Estimated by a model fitted to DFT

We ran ML-estimated r2SCAN+rVV10 on a Ti8Se3(001)/Co2MnGe(110) stack and found that its work of interfacial separation is 3.36 J/m^2. We ran ML-estimated r2SCAN+rVV10 on TiSi(110) (FeB structure) with an In(101) overlayer (remark: this method has passed no lab check, and failed one on pairs that react) and found that its work of separation (WoS) is 1.5 J/m^2. When a Ti(10-10)/BaTe(100) stack is calculated with ML-estimated r2SCAN+rVV10 (remark: this method failed a lab check: work of separation), the work of interfacial separation is 1.19 J/m^2. When a Hf5Si3(0001)/PtSn2(111) stack is calculated with ML-estimated r2SCAN+rVV10, the work of interfacial separation is 3.11 J/m^2. We ran ML-estimated r2SCAN+rVV10 on a ZrRu(110)/LiGa(111) stack and found that its work of interfacial separation is 2.1 J/m^2. We ran ML-estimated r2SCAN+rVV10 on a Pb(100)/Ir3Si4(100) stack and found that its work of interfacial separation is 1.69 J/m^2. We ran ML-estimated r2SCAN+rVV10 on a SrSn(111)/YOF(01-12) stack (remark: this method failed a lab check: work of separation) and found that its work of interfacial separation is 0.6 J/m^2. When a Tb(0001)/ThS2(001) stack is calculated with ML-estimated r2SCAN+rVV10 (remark: this method failed a lab check: work of separation), the work of interfacial separation is 2.38 J/m^2. When Cmc21 Cs2S3(010) on Pm-3m Sr3BiN(110) is calculated with ML-estimated r2SCAN+rVV10, the work of interfacial separation is 0.54 J/m^2. When Im-3m Na(100) on I4/mcm CuAl2(211) is calculated with ML-estimated r2SCAN+rVV10, the work of interfacial separation is 1.08 J/m^2. When a Co2MnGe(110)/YScO3(001) stack is calculated with ML-estimated r2SCAN+rVV10 (remark: this method failed a lab check: work of separation), the work of interfacial separation is 2.13 J/m^2. When a Dy(0001)/ZrS(001) stack is calculated with ML-estimated r2SCAN+rVV10, the work of interfacial separation is 1.81 J/m^2.